Estimates, from a fitted model

Each compound, then its ML-estimated Debye temperature [K]
K6AsP3S14: 209
LuRu3: 278
Bi2Cu2YS2O4: 259
Ba0.9Sr0.1Pb3: 130
Sr3Be39Os: 805
CaSAs: 309
OsErGe2: 256
RuS5P: 258
SnTm2Ge2: 252
GaTi5As: 398
Rb2Co0.24Ni2.76S4: 209
Cu2.88Na0.12SbSe4 (I-42m): 227
GaNiSn: 305
Ag4AlYb: 216
Ni10ZnSb3: 331
CMo6Rh6: 439
Ti3ZrN2 (Immm): 553
Fe2CeAsN: 342
CuIr2Te3.91S0.09: 160
Cs2F3: 146
NbSeRh (P63/mmc): 270
PtFeP: 303
PrNi0.7505Pt0.0395Bi1.98: 189
TbNiP: 347
BaN: 191
Pt0.87Rh0.13: 247
TbIrSn3: 227
Pd7W3: 347
SnAgTb: 268
Cr1.83Mn0.17GeC: 488
Tl1.7Co0.3Pt3: 180
V0.17Ti0.83Se2: 227